Neural-network predictions (not calculations)

When the cubic rubidium chloride (100)/orthorhombic distrontium silicide (001) heterointerface is calculated with ML-r2SCAN+rVV10 with HSE06 band edges, the VBO (RbCl relative to Sr$_{2}$Si) is -5.52 eV.

When the cubic magnesium ditelluride (100)/tetragonal Ba$_{3}$In$_{2}$O$_{6}$(001) heterointerface is calculated with ML-r2SCAN+rVV10 with HSE06 band edges, the VBO (MgTe$_{2}$ relative to Ba$_{3}$In$_{2}$O$_{6}$) is 1.24 eV.

We ran ML-r2SCAN+rVV10 with HSE06 band edges on C2/c Nb2O5(001) on P-3m1 Tm2O2S(0001) (remark: 4f levels left out) and found that its VBO (Nb$_{2}$O$_{5}$ relative to Tm$_{2}$O$_{2}$S) is -1.80 eV.

When Fm-3m BaSe(100) on C2/c BiVO4(010) is calculated with ML-r2SCAN+rVV10 with HSE06 band edges, the VBO (BaSe relative to BiVO$_{4}$) is 1.87 eV.